| compound | symmetry | system | theory | remark | result |
|---|---|---|---|---|---|
| MgSc/amorphous Al$_{2}$O$_{3}$ interface, with 2 O/nm² at the interface | - | - | ML-DFT (r2SCAN) | a learned potential made the glass | unrelaxed W$_{sep}$ 3.0 J/m² |
| GdZnSn intermetallic | I4$_{1}$/a | - | ML-DFT (r2SCAN) | - | bulk modulus B$_{0}$ 70 GPa |
| Ge3N2C6 | R-3c | (01-12) surface | ML-DFT (r2SCAN) | - | surface formation energy 0.2 J/m² |
| HfSiO4 | Immm | C on O's site | ML-DD-RSH-CAM | further charges may be stable | acceptor ionization energy (0/-) 4.7 eV |
| V$_{3}$Rh/Si (110) Schottky junction, with segregated Sn | - | - | ML-r2SCAN with HSE06 band edges | this method failed a lab check | barrier height Φ$_{Bn}$ 0.5 eV |
| OsB$_{2}$/Ge (111) Schottky junction | - | - | ML-r2SCAN with HSE06 band edges | this method failed a lab check | barrier height Φ$_{Bn}$ 0.6 eV |
| AlCu$_{9}$Te$_{12}$As$_{4}$ | Pmm2 | - | ML-DFT (r2SCAN) | - | room-temperature resistivity 68 micro-ohm cm |
| Co/GaN (0001) Schottky junction | - | - | ML-r2SCAN with HSE06 band edges | this method failed a lab check | barrier height Φ$_{Bn}$ 1.5 eV |
| CaAl$_{2}$O(BO$_{3}$)$_{2}$ | R32 | - | ML-PBE0 | - | static relative permittivity 5.3 |
| BaMoO4 | I41/a | (101) surface, from the bulk band edges | ML-hybrid DFT (HSE06) | - | VBM depth below vacuum 6.7 eV |
| hafnium silver platinum selenide HfAg$_{4}$Pt$_{5}$Se$_{10}$ | R$\bar{3}$m | - | ML-r2SCAN+rVV10 | without LO-TO splitting | highest Γ-point phonon frequency 246 1/cm |
| ordered Zn$_{0.5}$Hg$_{0.5}$S | Pmc2$_{1}$ | - | ML-r2SCAN+rVV10 | - | shear modulus 22 GPa |